Estimated by a model fitted to DFT

ML-predicted HSE06 predicts that migration of the C interstitial in SiO2 [No. 154] (α-quartz, -2 charge state) has a migration barrier of 2.08 eV. estimated HSE06 predicts that Al on C's site next to Cl on C's site in C [Fd-3m] (remark: shallow levels aren't counted) has a (0/1+) donor level above the valence band of 3.17 eV. ML-estimated HSE06 gives As_Ge–Y_Ge in argutite (GeO2) a binding energy (As_Ge¹⁺ + Y_Ge⁰ -> (As_Ge–Y_Ge)¹⁺, energy cost of separating the pair) of 0.42 eV. ML-predicted HSE06 gives a vacancy of Y next to interstitial Co in cubic Y2O3 [Ia-3] (remark: shallow levels aren't counted) a (2-/1-) double acceptor level above the valence band of 3.71 eV. ML-predicted HSE06 predicts that Be_i–N_i in wurtzite GaN [No. 186] (remark: shallow levels aren't counted) has a (2+/3+) triple donor level above the valence band of 0.14 eV. surrogate HSE06 gives Mg on C's site next to P on Si's site in 4H-SiC [P63mc] (remark: shallow levels aren't counted) a (1+/2+) double donor level above the valence band of 0.42 eV. ML-predicted HSE06 gives C_N–Ta_Si in β-Si3N4 (remark: shallow levels aren't counted) a (1+/2+) double donor level above the valence band of 0.44 eV. surrogate HSE06 gives Lu on Hf's site next to a vacancy of Hf in monoclinic HfO2 [P21/c] a binding energy (Lu_Hf¹⁻ + V_Hf¹⁺ -> (Lu_Hf–V_Hf)⁰, energy cost of separating the pair) of 0.6 eV. ML-estimated HSE06 gives Ga on As's site next to W on Al's site in zinc-blende AlAs [F-43m] a binding energy (Ga_As⁰ + W_Al²⁺ -> (Ga_As–W_Al)²⁺, energy cost of separating the pair) of 1.47 eV. ML-estimated HSE06 gives As_In–Sn_In in ZB InP a binding energy (n-type limit, EF = Ec, energy cost of separating the pair) of 0.14 eV. estimated HSE06 gives Ba_Zr–N_O in ordered Hf0.5Zr0.5O2 [No. 7] (ordered mixed crystal) a binding energy (Ba_Zr²⁻ + N_O¹⁻ -> (Ba_Zr–N_O)³⁻, energy cost of separating the pair) of -0.66 eV. ML-HSE06 predicts that Ba on Zr's site next to Sn on Zr's site in monoclinic ZrO2 [P21/c] has a binding energy (neutral pair from neutral constituents, energy cost of separating the pair) of 0.69 eV.